Properties predicted by machine learning for possibly hypothetical materials (not first-principles results)

Calculations on Y₂Pd₄GaAl in P4/mmm, tetragonal with ML-r²SCAN yield an estimated bandgap energy of 0.00 eV.
With ML-r²SCAN, we obtain for U3Si in I4/mcm a formation energy per atom of -0.23 eV per atom.
Calculations on amorphous Y₂O₃-SiO₂-MgO (molar ratio 44.9:27.5:27.5) with ML-HSE (remark: a learned potential made the glass) yield an estimated energy gap including band tails of 5.15 eV.
With ML-GGA-PBEsol, we obtain for CoNi₁₂Rh₃ in P4/mmm, tetragonal a room-temperature resistivity of 5.2 μΩ·cm.
With ML-r2SCAN+rVV10, we obtain for Mn₂HfS₆ in P3̄m1, trigonal an average electron effective mass of 0.90 m_0.
With ML-r2SCAN+rVV10, we obtain for the (112̄0) face of LiAu₃TeSe in R3m, rhombohedral an ionization potential (IP) of 5.30 eV.
Calculations on KMgF₃(110) covered by Tl(0001) with ML-r2SCAN+rVV10 with HSE06 band edges yield a barrier height ΦBn of 2.87 eV.
Calculations on the Ge₀.₀₃₁₂₅Si₀.₉₆₈₇₅/MgS interface grown on Si₀.₂₅Ge₀.₇₅(001) with ML-HSE06 + SOC (remark: this method failed a lab check) yield a conduction band offset ΔEc (positive if lower in the first layer) of 0.88 eV.
With ML-r2SCAN with HSE06's shift, we obtain for amorphous S₄₆Se₂₈Ge₂₆ (remark: a learned potential made the glass; this method failed a lab check) an estimated Tauc gap of 2.10 eV.
With ML-r2SCAN+rVV10, we obtain for the (130) surface of Sn5TeSe4 in I4 (from the bulk band edges) an ionization potential (IP) of 4.27 eV.
With ML-r2SCAN+rVV10, we obtain for Pnnm CuSe2(010) on R-3m RbNdSe2(0001) (remark: this method failed a lab check) an interfacial work of separation of 0.35 J m-2.
With ML-r²SCAN, we obtain for Ca₇La₇Cr₃In₁₄Mo₅ in P3̄m1, trigonal a plasma frequency of 1.72 eV.
With ML-r²SCAN, we obtain for crystalline BeCuN₂/a-HfO₂, interfacial oxygen 7 nm⁻² (remark: a learned potential made the glass; this method failed a lab check) an effective work function (EWF) of 5.05 eV.
With ML-r²SCAN, we obtain for the point defect Va_Cr⁰ in Cr₄Mo₃W in P4/m, tetragonal (μ_Cr at the Cr-rich limit) a formation energy E_f of 2.55 eV.
With ML-r2SCAN+rVV10, we obtain for P4/nmm SnO(001) on C2/m In2Ge2O7(010) (remark: this method failed a lab check) an interfacial work of separation of 0.74 J m-2.
With ML-r2SCAN+rVV10, we obtain for Gd₃RhS₆ in C2/c, monoclinic a formation energy per atom of -1.89 eV per atom.
Calculations on the InAs/In₀.₀₆₂₅Ga₀.₉₃₇₅As₀.₄₃₇₅Sb₀.₅₆₂₅ interface grown on InP(001) with ML-HSE06 + SOC (remark: this method failed a lab check) yield a conduction band offset ΔEc (positive if lower in the first layer) of 0.64 eV.
With ML-r²SCAN, we obtain for Ho₃Lu₉Ag₈ in P4/mmm, tetragonal a shear modulus G of 33.6 GPa.
Calculations on the (11-20) surface of CaGa2SnO6 in R3 with ML-r²SCAN yield a surface energy per unit area of 1.33 J m-2.
With ML-r²SCAN, we obtain for largely disordered InRe/a-HfO₂, interfacial oxygen 7 nm⁻² (remark: a learned potential made the glass) a W_sep (unrelaxed) of 2.34 J m-2.
With ML-r²SCAN, we obtain for RbLiTlF₅ in C2/c, monoclinic an average electron effective mass of 0.90 m_0.
With ML-r²SCAN, we obtain for the (105) face of ZrNb₂SnN₆ in I4/mmm, tetragonal a work function of 4.92 eV.
With ML-r2SCAN with hybrid band edges, we obtain for the interface between a-HfGeO₄ and GaN (remark: a learned potential made the glass; this method failed a lab check) a CBO (insulator relative to the semiconductor) of 1.60 eV.
With ML-r2SCAN+rVV10, we obtain for the point defect Va_S⁰ in RuIrBiTeS₂ in P1̄, triclinic (μ_S at the S-rich limit) a formation energy E_f of 3.39 eV.
With ML-r2SCAN+rVV10 with HSE06 band edges, we obtain for the NbN(101̄0) (P6̄m2)/RbCaF₃(110) (Pm3̄m) contact (remark: this method failed a lab check) a barrier height ΦBn of 3.51 eV.
Calculations on the (100) face of HfZnTc₄ in F4̄3m, cubic with ML-r²SCAN yield a work function of 4.30 eV.
With ML-r²SCAN, we obtain for amorphous Te₅₁Se₄₅As₄ (remark: a learned potential made the glass) a zero-frequency dielectric constant of 24.8.
With ML-r2SCAN+rVV10 with HSE06 band edges, we obtain for Au(111) on SnO(001) (litharge structure) a barrier height ΦBn of -0.30 eV.
Calculations on amorphous Si26Ge22S52 with ML-r2SCAN with HSE06's shift (remark: a learned potential made the glass; this method failed a lab check) yield an estimated Tauc gap of 1.59 eV.
With ML-r²SCAN, we obtain for La₂Au₆AlSi in C2/m, monoclinic a plasma frequency of 3.90 eV.
Calculations on the (202̄1) face of Ga₅Ni₄Rh in P6̄2m, hexagonal with ML-r²SCAN yield a work function of 4.65 eV.
Calculations on SrAl₃As₃Te in Pmn2₁, orthorhombic with ML-HSEsol yield an ε∞ of 7.84.